Estimated by a model fitted to DFT

With surrogate r2SCAN+rVV10, we obtain for gallium(010) in contact with tellurium dioxide (101) (remark: this method failed a lab check: a work of adhesion's change between two substrates) a W_sep of 0.63 J m-2.

With surrogate r2SCAN+rVV10, we obtain for the B1 potassium iodide (110)/rhombohedral RbDyS₂(0001) interface a W_sep of 0.24 J m-2.

Calculations on the tetragonal Ti₅Se₄(100)/α-ZnAl₂S₄(110) interface with surrogate r2SCAN+rVV10 (remark: this method failed a lab check: work of separation) yield a W_sep of 0.61 J m-2.

With surrogate r2SCAN+rVV10, we obtain for Fm-3m VH2(111) on C2/m CoGe(001) a W_sep of 2.93 J m-2.

Calculations on the orthorhombic SrSn(001)/rhombohedral AgScO₂(01-12) interface with surrogate r2SCAN+rVV10 (remark: this method failed a lab check: work of separation) yield a W_sep of 0.85 J m-2.

Calculations on Al3Sc(111) on BiOCl(001) (matlockite structure) with surrogate r2SCAN+rVV10 (remark: this method failed a lab check: a work of adhesion's change between two substrates) yield a W_sep of 0.44 J m-2.

With surrogate r2SCAN+rVV10, we obtain for CuPd(110) in contact with rhodium silicide (110) (remark: this method has passed no lab check, and failed one on pairs that react) a W_sep of 3.38 J m-2.

With surrogate r2SCAN+rVV10, we obtain for the hexagonal SrIn₂P₂(0001)/rhombohedral bismuth selenide (0001) interface a W_sep of 0.89 J m-2.

Calculations on the hexagonal lanthanum(0001)/rhombohedral RbNdSe₂(0001) interface with surrogate r2SCAN+rVV10 (remark: this method failed a lab check: work of separation) yield a W_sep of 0.34 J m-2.

With surrogate r2SCAN+rVV10, we obtain for P63/mmc Ti2AlC(0001) on C2/m TaTe2(20-1) a W_sep of 2.27 J m-2.

With surrogate r2SCAN+rVV10, we obtain for the hexagonal Pt₂Si₃(0001)/body-centered tetragonal indium(001) interface a W_sep of 1.92 J m-2.

With surrogate r2SCAN+rVV10, we obtain for P4/nmm Ta2Se(001) on Pnma MoO3(100) (remark: this method failed a lab check: work of separation) a W_sep of 0.41 J m-2.

With surrogate r2SCAN+rVV10, we obtain for F-43m ZnS(110) on Fm-3m SrO(100) a W_sep of 0.7 J m-2.

Calculations on yttrium(0001) in contact with yttrium orthoaluminate (010) with surrogate r2SCAN+rVV10 (remark: this method failed a lab check: a work of adhesion's change between two substrates) yield a W_sep of 3.16 J m-2.

With surrogate r2SCAN+rVV10, we obtain for P4/mmm MnPt(110) on Pm-3m YMg(111) a W_sep of 2.99 J m-2.

With surrogate r2SCAN+rVV10, we obtain for the cubic lanthanum hafnate (110)/orthorhombic zinc orthostannate (100) [spinel (110)] interface a W_sep of 1.09 J m-2.

With surrogate r2SCAN+rVV10, we obtain for Fm-3m TaC(100) on P42/mnm TiO2(100) (remark: this method failed a lab check: work of separation) a W_sep of 0.91 J m-2.

With surrogate r2SCAN+rVV10, we obtain for the bcc potassium(100)/hexagonal holmium(0001) interface a W_sep of 0.72 J m-2.

With surrogate r2SCAN+rVV10, we obtain for the tetragonal V₈N(100)/cubic hafnium nitride (100) interface a W_sep of 3.66 J m-2.

Calculations on the monoclinic arsenic triselenide (010)/rhombohedral KTbS₂(10-14) interface with surrogate r2SCAN+rVV10 yield a W_sep of 0.3 J m-2.

With surrogate r2SCAN+rVV10, we obtain for the tetragonal germanium dioxide (100)/tetragonal copper gallium telluride (110) interface a W_sep of 0.59 J m-2.

Calculations on Im-3m Mo(100) on Fm-3m ThGe(100) with surrogate r2SCAN+rVV10 yield a W_sep of 4.17 J m-2.

With surrogate r2SCAN+rVV10, we obtain for the cubic aluminum arsenide (110)/cubic silicon(111) interface a W_sep of 1.74 J m-2.

Calculations on the orthorhombic Ti₉Se₂(010)/cubic scandium trialuminide (111) interface with surrogate r2SCAN+rVV10 yield a W_sep of 2.18 J m-2.

Calculations on the C40 niobium digermanide (0001)/β-Mg₂V₂O₇(001) interface with surrogate r2SCAN+rVV10 (remark: this method failed a lab check: work of separation) yield a W_sep of 1.13 J m-2.

With surrogate r2SCAN+rVV10, we obtain for the half-Heusler NdPdBi(110)/hexagonal cadmium selenide (11-20) interface a W_sep of 1.01 J m-2.

Calculations on the 1T-PdTe₂(0001)/monoclinic zinc metasilicate (100) interface with surrogate r2SCAN+rVV10 (remark: this method failed a lab check: work of separation) yield a W_sep of 0.53 J m-2.

With surrogate r2SCAN+rVV10, we obtain for the hexagonal titanium(0001)/tetragonal copper dialuminide (101) interface a W_sep of 3.58 J m-2.

Calculations on the cubic cadmium selenide (100)/cubic potassium zinc fluoride (100) interface with surrogate r2SCAN+rVV10 yield a W_sep of 0.55 J m-2.

Calculations on the silica(001) (I-42d)/trigonal praseodymium oxysulfide (0001) interface with surrogate r2SCAN+rVV10 yield a W_sep of 2.28 J m-2.

Calculations on the orthorhombic CaAg(111)/hexagonal tantalum disilicide (10-11) interface with surrogate r2SCAN+rVV10 yield a W_sep of 2.01 J m-2.

Calculations on the rhombohedral barium titanate (11-20)/orthorhombic scandium(III) telluride (001) interface with surrogate r2SCAN+rVV10 yield a W_sep of 1.25 J m-2.